Machine-learning estimates, not calculations

At the ML-HSE06 level, a Ni atom at an interstitial site beside a W atom occupying a Hf site in monoclinic HfO2 shows a binding energy associated with W_Hf(+2) + Ni_i(+1) → W_Hf–Ni_i(+3) of -0.25 eV.